Learned estimates of DFT results for known or invented materials

crystal & functional & remark & band offset CBM(BiScO3) − CBM(PbSnO3) [eV] \\
\hline
PbSnO3/BiScO3 heterojunction, coherently strained to (001)-oriented SrTiO3 & an ML model of a dielectric-dependent hybrid+SOC & this method failed a lab check & 0.71 \\